ML-r2SCAN predicts that niobium oxide (Nb5O4) (No. 87) has an electrical resistivity at 300 K of 63 μΩ cm. ML-PBEsol + spin-orbit coupling gives As2Ba3MoS9 (No. 129) an electrical resistivity at 300 K of 106 μΩ cm. ML-PBEsol + spin-orbit coupling gives STe2Y3 (No. 164) an electrical resistivity at 300 K of 59 μΩ cm. ML-r2SCAN predicts that Bi4Ge3Pt4Si (No. 139) has an electrical resistivity at 300 K of 32.7 μΩ cm.